Machine-learned estimates follow: all values approximate what the named method would give, and none is a calculation or measurement. Some random noise has been added.

For the segregation energy (minimum dopant energy over interface sites minus its energy within the semiconductor) of Ga occupying one Si site located at the Si(111)/Cd boundary (remark: an idealized interface), ML-estimated r2SCAN yields -0.8 eV.
For one Se atom in place of a host Si atom in the interfacial region of TaGe2/Si(110) (remark: an idealized interface), the bulk-to-interface transfer energy (dopant energy at the best interface site minus that in the semiconductor) expected from ML-estimated r2SCAN is -2.77 eV.
Result for a substitutional N atom at the interface that Si(001) forms with Rh2Ge (remark: an idealized interface), ML-estimated r2SCAN level, energy of segregation (dopant at the optimal interface site minus dopant in the semiconductor): about -1.6 eV.
The short answer is that the ML-estimated r2SCAN bulk-to-interface transfer energy (dopant energy at the best interface site minus that in the semiconductor) for an interface between Zr0.7La0.3O1.85 and Si(001) containing an extra F atom between lattice sites (remark: an idealized interface; a learned potential made the glass) is -1.6 eV.
With exchange and correlation described by ML-estimated r2SCAN, the dopant segregation energy (best interface site relative to the semiconductor interior, negative if the interface is preferred) for an interface between HfTiO4 and Si(001) containing the Au interstitial (remark: an idealized interface; a learned potential made the glass) is -0.99 eV.
For substitutional Te where Yb3Ge5 meets Si(111) (remark: an idealized interface), we find the ML-estimated r2SCAN interface segregation energy (referenced to the dopant inside the semiconductor, negative if the best interface site attracts it) to be -1.4 eV.
Method: ML-estimated r2SCAN; property: interface segregation energy (lowest-energy interface site minus semiconductor bulk site); structure: As at a site normally held by Ge at the interface that Ge(001) forms with Ho0.7Si0.3O1.41N0.16 (remark: an idealized interface; a learned potential made the glass); value: -0.6 eV.
Here the segregation energy (minimum dopant energy over interface sites minus its energy within the semiconductor) for a substitutional Zn atom at the plane of contact between ZrC and Si(110) (remark: an idealized interface) is given by ML-estimated r2SCAN as -1.5 eV.
The interfacial segregation energy (energy at the preferred interface site, taking the semiconductor interior as zero) for interstitial Zn at the junction of VGe2 and Si(001) (remark: an idealized interface), according to ML-estimated r2SCAN, is -2.1 eV.
For Zn at a site normally held by Si at the SiGe(110) face beneath a layer of PdTe2 (remark: an idealized interface), the segregation energy (dopant energy at the best interface site minus that inside the semiconductor) expected from ML-estimated r2SCAN is -0.9 eV.
The entry for interstitial C at the interface that Si(111) forms with Pt2Sn3 (remark: an idealized interface) records the ML-estimated r2SCAN interfacial segregation energy (energy at the preferred interface site, taking the semiconductor interior as zero) as -1.4 eV.
Property: bulk-to-interface transfer energy (dopant energy at the best interface site minus that in the semiconductor); system: the N_Si substitutional defect at the interface of Si(001) with an overlayer of YSb (rock salt) (remark: an idealized interface); ML-estimated r2SCAN value: -1.8 eV.
Note on one N atom in an interstitial position at the boundary between Si(110) and a film of Rh2Si (remark: an idealized interface): bulk-to-interface transfer energy (dopant energy at the best interface site minus that in the semiconductor) with ML-estimated r2SCAN is -1.94 eV.
The ML-estimated r2SCAN functional places the segregation energy per atom (most stable interface position minus a position inside the semiconductor) for an extra Ag atom between lattice sites at an interface site in the Nb/Si(001) stack (remark: an idealized interface) at -2.0 eV.
Modelling S substituting for Si where Ta (bcc) meets Si(001) (remark: an idealized interface) with ML-estimated r2SCAN, one finds that the best-site segregation energy (interface minus semiconductor interior) is -2.5 eV.
In the ML-estimated r2SCAN description of one Hf atom in an interstitial position at the buried interface of Sn-covered Si(110) (remark: an idealized interface), the interface segregation energy (lowest-energy interface site minus semiconductor bulk site) is -1.5 eV.
